Surrogate-model predictions

Zr5Al3C(10-10) (P63/mcm) on Ag(100) (Fm-3m)
functional: surrogate r2SCAN+rVV10
work of separation: 2.8 J/m2

MgCN2(01-12) (R-3m) on Ba2ZrS4(001) (I4/mmm)
functional: surrogate r2SCAN+rVV10
work of separation: 0.7 J/m2

CdO(100) (Fm-3m) on Ag2BaSnSe4(001) (I222)
functional: surrogate r2SCAN+rVV10
work of separation: 0.5 J/m2

Ti(0001) in contact with molybdite-type MoO3(100)
functional: surrogate r2SCAN+rVV10
remark: this method failed a lab check: a work of adhesion's change between two substrates
work of separation: 4.9 J/m2

TaB(001) (Cmcm) on Tm(0001) (P63/mmc)
functional: surrogate r2SCAN+rVV10
work of separation: 3.8 J/m2

RbCaF3(100) (Pm-3m) on SiC(110) (F-43m)
functional: surrogate r2SCAN+rVV10
work of separation: 1.5 J/m2

I41/amd Mo2N(101) on Pmn21 Cu2MgSiSe4(010)
functional: surrogate r2SCAN+rVV10
remark: this method failed a lab check: work of separation
work of separation: 1.9 J/m2

AgYTe2(001) (P-421m) on CdUO4(010) (Cmmm)
functional: surrogate r2SCAN+rVV10
work of separation: 0.8 J/m2

SrS(100) (Fm-3m) on NdSF(001) (P4/nmm)
functional: surrogate r2SCAN+rVV10
work of separation: 0.4 J/m2

In(101) in contact with V-terminated 211 MAX-type V2AlC(0001)
functional: surrogate r2SCAN+rVV10
remark: this method has passed no lab check, and failed one on pairs that react
work of separation: 3.1 J/m2

Cmcm ZrGe2(021) on Pm-3m KMgH3(110)
functional: surrogate r2SCAN+rVV10
remark: this method failed a lab check: work of separation
work of separation: 1 J/m2

Ti(0001) in contact with rock salt-type NbC(001)
functional: surrogate r2SCAN+rVV10
remark: this method has passed no lab check, and failed one on pairs that react
work of separation: 4.1 J/m2